compound & space group & system & functional & surface energy [J/m²] \\
\hline
Rb2Se & Pnma & (210) surface & ML-r²SCAN+rVV10 & 0.31 \\
(VO)$_2$(SO$_4$)$_2$·H$_2$O & P$\bar{1}$, triclinic & (010) facet & ML-r²SCAN+U+rVV10 & 0.53 \\